Machine-learning estimates, not calculations

Formula  Theory  Remark  Work of separation [J/m²]
RbTmO2 (10-14) on top of Y3TaO7 (100)  ML-r²SCAN+rVV10  -  1.42
Pm-3m TmAu(110) on P63mc PbI2(0001)  ML-r²SCAN+rVV10  this method failed a lab check: work of separation  0.73
Rh (100) on top of BaTe3 (100)  ML-r²SCAN+rVV10  this method failed a lab check: work of separation  2.72
Pnma Ru4Si3(010) on Fm-3m Ag(111)  ML-r²SCAN+rVV10  -  2.49
V3Sb (110) on top of ZrS3 (001)  ML-r²SCAN+rVV10  this method failed a lab check: work of separation  4.31
Sn (110) on top of BaZnOS (110)  ML-r²SCAN+rVV10  this method failed a lab check: work of separation  1.03
LaPd3 (111) on top of TiS2 (0001)  ML-r²SCAN+rVV10  this method failed a lab check: work of separation  1.78
TiRu (100) on top of RbLaSe2 (10-14)  ML-r²SCAN+rVV10  this method failed a lab check: work of separation  1.61
NbGa3 (101) on top of CuS (0001)  ML-r²SCAN+rVV10  -  1.78
MgAu (111) on top of NbSe2 (0001)  ML-r²SCAN+rVV10  -  1.34
CuTe (001) on top of FeF2 (001)  ML-r²SCAN+rVV10  this method failed a lab check: work of separation  0.42
P-6m2 TaN(10-11) on Pm-3m ScPt(110)  ML-r²SCAN+rVV10  -  3.34
Ru (0001) deposited on TaSi2 (0001) (C40 structure)  ML-r²SCAN+rVV10  this method has passed no lab check, and failed one on pairs that react  4.97
Fd-3m LaRh2(110) on I-42d ZnSnP2(100)  ML-r²SCAN+rVV10  this method failed a lab check: work of separation  2.52
Pt (001) deposited on LaPO4 (001) (monazite structure)  ML-r²SCAN+rVV10  this method failed a lab check: a work of adhesion's change between two substrates  0.94
AuSn (10-11) on top of LaOS (111)  ML-r²SCAN+rVV10  this method failed a lab check: work of separation  0.91
MgGeN2 (100) on top of CsICl2 (11-20)  ML-r²SCAN+rVV10  -  0.75
R-3m SrSn2As2(0001) on Im-3m Cr(110)  ML-r²SCAN+rVV10  -  1.51
TiN (100) on top of CaPtO3 (001)  ML-r²SCAN+rVV10  this method failed a lab check: work of separation  1.99
Ru2B3 (10-10) on top of AgCoO2 (10-10)  ML-r²SCAN+rVV10  this method failed a lab check: work of separation  3.24
Ca(001) on LiGaO2(010) (β-NaFeO2 structure)  ML-r²SCAN+rVV10  this method failed a lab check: a work of adhesion's change between two substrates  2.1
bcc W (111) on top of YMg (100)  ML-r²SCAN+rVV10  -  3.54
Cmcm TaB(010) on I41/amd WB(001)  ML-r²SCAN+rVV10  -  7.06
Cu (111) on top of TiW (100) [bcc (100)]  ML-r²SCAN+rVV10  -  3.37
ScPt (110) on top of MgB7 (010)  ML-r²SCAN+rVV10  this method failed a lab check: work of separation  2.77
P2/c InNbO4(010) on P4/nmm LaCuOSe(101)  ML-r²SCAN+rVV10  -  0.76
Fm-3m Ca(111) on Fm-3m Au(100)  ML-r²SCAN+rVV10  -  2.66
HoHg (100) on top of TiS3 (001)  ML-r²SCAN+rVV10  this method failed a lab check: work of separation  3.47
SrTl (110) on top of AlAs (110)  ML-r²SCAN+rVV10  this method failed a lab check: work of separation  1.32
V2B3 (010) on top of trigonal La2O3 (01-11)  ML-r²SCAN+rVV10  this method failed a lab check: work of separation  1.5
Cr2AlC (0001) on top of CsCuO (110)  ML-r²SCAN+rVV10  this method failed a lab check: work of separation  0.74
SrPd5 (0001) on top of cubic La (111)  ML-r²SCAN+rVV10  -  3.93